None of the values below was calculated or measured; each is a machine-learned estimate of what the named method would yield. Some random noise has been added.

Surrogate HSE06 puts the sequential binding energy (energy with which the preformed neutral cluster holds one further neutral interstitial) for a complex of one vacancy and one Sn on adjoining lattice sites in Si after capturing the vanadium interstitial at 2.37 eV.
The surrogate HSE06 result for the pair binding strength (energy by which the neutral pair lies below its separate neutral constituents) of a defect pair in HfZrO4 (Pc) with a single Pd atom replacing Zr next to Ta on the Hf sublattice is 4.3 eV.
Density functional theory with surrogate HSE06 puts the binding energy (separated minus paired, all defects neutral) for substitutional Zn on the Si site in the first coordination shell of the Pt_i defect in SiGe, ordered as zinc blende (the real alloy is random) at about 1.3 eV.
The surrogate r2SCAN relaxed work of separation (cost per unit area of detaching the film, with the impurity on the more favourable face) for the AgMg(110)/N-ended Ta2N(11-21) (ε-Fe2N structure) boundary decorated with O at a dose of 1.1e15 cm^-2 (remark: not checked against measurements) is about 1.5 J/m2.
As for Cu(111) on corundum-type Al2O3(11-20) with S impurities at 2.8e14 cm⁻² where the two meet (remark: not checked against measurements), the relaxed film-substrate work of separation with surrogate r2SCAN comes out at about 0.4 J/m².
For interstitial Pd added to the N3V cluster in Ge (Fd-3m) (remark: all defects neutral), the binding energy of the added interstitial expected from surrogate HSE06 is about 1.4 eV.
In the case of one Sb atom in place of a host O atom directly beside the Al-on-Sn substitution in SnO (P4/nmm), the binding energy (separated minus paired, all defects neutral) from surrogate HSE06 is 0.4 eV.
For the interfacial segregation energy (energy at the preferred interface site, taking the semiconductor interior as zero) of substitutional S on the Si site in the interfacial region of K (bcc)/Si(001) (remark: an idealized interface), surrogate r2SCAN yields about -2.4 eV.
The value we adopt for the surrogate r2SCAN relaxed separation work of the W(110)/C-ended ζ-Fe2N-type W2C(110) boundary decorated with 3/4 ML of Mg (remark: not checked against measurements) is 2.6 J/m2.
Note on an interstitial H atom attached to a vacant site bordered by two Si in substitutional positions in Ge (Fd-3m): interstitial trapping energy (energy before capture minus energy after, neutral charge states throughout) with surrogate HSE06 is 2.49 eV.
The surrogate HSE06 functional places the interstitial-to-cluster binding energy for Si (Fd-3m) containing the B interstitial attached to the vacancy-dopant cluster Ga3V (remark: all defects neutral) at about 4.8 eV.
The predicted binding energy (cost of moving the two defects far apart, all species neutral) for the Zn_i defect and the Mo-on-Al substitution on neighbouring sites in zinc-blende AlAs, using surrogate HSE06, is 0.91 eV.
This section concerns a single Ta interstitial attached to a cluster of two Ge substituted next to a vacancy in silicon (remark: all defects neutral), whose binding energy of the added interstitial in surrogate HSE06 is 2.8 eV.
What does surrogate HSE06 give for the pair binding energy (neutral charge states, negative if unbound) of an extra Hf atom between lattice sites directly beside Cd at a site normally held by Ge in SiGe, ordered as zinc blende (the real alloy is random)? about 2.3 eV.
